ML estimates for possibly hypothetical materials:

| compound | symmetry | system | method | remark | ΔHf (EF = E_VBM + Eg/2) [eV] |
|---|---|---|---|---|---|
| YAl6Si18O2N30 | P1 | oxygen self-interstitial, at the allowed chemical potentials that minimize its formation energy | ML-r²SCAN with HSE06 band edges | further charges may be stable | 3.16 |
| SrMg2Bi2 | P-3m1 | Ti on Sr's site, in the growth that favours it most | ML-r²SCAN+rVV10 with HSE06 band edges | further charges may be stable | 1.17 |